Surrogate-model predictions

Calculations on SiO2 (101) (I-42d) with a hexagonal Nd (0001) overlayer with ML-predicted r²SCAN+rVV10 (remark: this method failed a lab check: work of separation) yield a work of separation of 2.67 J/m².
Calculations on cubic Ba3SnO (100) with a rhombohedral Ni3S2 (01-12) overlayer with ML-predicted r²SCAN+rVV10 yield a work of separation of 2.07 J/m².
Calculations on trigonal IrGe4 (0001) with a hexagonal Nb2GaC (0001) overlayer with ML-predicted r²SCAN+rVV10 yield a work of separation of 4.12 J/m².
With ML-predicted r²SCAN+rVV10, we obtain for R-3m Ge4As2Te7(0001) on R-3m Ba3P2O8(0001) a work of separation of 0.27 J/m².